| formula | symmetry | theory | SOC-induced valence-band spin splitting [meV] |
|---|---|---|---|
| monoclinic Zn₂ScPaN₄ | P2/m | ML-r²SCAN+SOC | 0.0 |